Estimated by a model fitted to DFT

Compound  Symmetry  Case  Method  Remark  Result
m-ZrO2  -  Na_Zr-Sn_Zr pair  estimated HSE06  shallow levels aren't counted  ε(0/-1) − E_V 0.67 eV
wurtzite GaN  P63mc  vacant N site paired with an extra, interstitial Cu atom  estimated HSE06  -  complex binding energy for total charge +1 1.47 eV
α-Al2O3  -  In on the Al sublattice and a single C atom replacing Al on neighbouring sites  estimated HSE06  -  pair binding energy at total charge -5 2.41 eV
wurtzite ZnO  -  nearest-neighbor pair of a copper interstitial and nitrogen in place of one oxygen atom  estimated HSE06  shallow levels aren't counted  +2/+1 level, VBM-referenced 0.38 eV